# Neural-network predictions (not simulated directly)

According to ML-r2SCAN with HSE06 band edges, ScZn/GaSb(001) (remark: this method failed a lab check) has a ΦBn of 0.21 eV.